Machine-learning estimates, not calculations

{"compound": "Be(0001)/Lu(10-11) stack", "method": "surrogate r²SCAN+rVV10", "separation work [J m⁻²]": 3.2}
{"compound": "δ-NbN(100)/CaGa₂As₂(11-20) stack", "method": "surrogate r²SCAN+rVV10", "remark": "this method failed a lab check: work of separation", "separation work [J m⁻²]": 1.2}
{"compound": "Pb₂ZrTiO₆(100) [perovskite (110)]/CsAu(110) stack", "method": "surrogate r²SCAN+rVV10", "separation work [J m⁻²]": 0.9}
{"compound": "F-43m CuBr(110) on I-42d ZnSnAs2(110)", "method": "surrogate r²SCAN+rVV10", "separation work [J m⁻²]": 0.8}
{"compound": "R-3m Pt2Te3(0001) on Cmcm ZrTe5(010)", "method": "surrogate r²SCAN+rVV10", "separation work [J m⁻²]": 0.3}
{"compound": "Na(100)/LiC(011) stack", "method": "surrogate r²SCAN+rVV10", "remark": "this method failed a lab check: work of separation", "separation work [J m⁻²]": 0.4}
{"compound": "PdGe(011)/Ag₃Sn(100) stack", "method": "surrogate r²SCAN+rVV10", "separation work [J m⁻²]": 1.7}
{"compound": "Al(111)/Ga₂AsP(100) [zincblende (110)] stack", "method": "surrogate r²SCAN+rVV10", "remark": "this method failed a lab check: work of separation", "separation work [J m⁻²]": 1}
{"compound": "LaH₂(111)/ZnSe(111)A stack", "method": "surrogate r²SCAN+rVV10", "remark": "this method failed a lab check: work of separation", "separation work [J m⁻²]": 1.3}
{"compound": "Cs₂GeF₆(111)/MgPSe₃(0001) stack", "method": "surrogate r²SCAN+rVV10", "separation work [J m⁻²]": 0.2}
{"compound": "AuSn₄(110)/Cu₂SiSe₃(010) stack", "method": "surrogate r²SCAN+rVV10", "remark": "this method failed a lab check: work of separation", "separation work [J m⁻²]": 0.7}
{"compound": "P63/mmc C(0001) on Fm-3m Ir(111)", "method": "surrogate r²SCAN+rVV10", "separation work [J m⁻²]": 0.6}